YZn3Cu7Sn (P-6m2); ML-r2SCAN meta-GGA; ħω_p (max) 5.39 eV
tetragonal Sr2Ir4GaMn3 (P-4m2, tetragonal); ML-r2SCAN meta-GGA; ħω_p (max) 2.74 eV
orthorhombic Y5PtIn2 (Pbam, orthorhombic); ML-r2SCAN meta-GGA; ħω_p (max) 2.33 eV
SrMgZnCu2 (I-4m2); ML-r2SCAN meta-GGA; ħω_p (max) 5.94 eV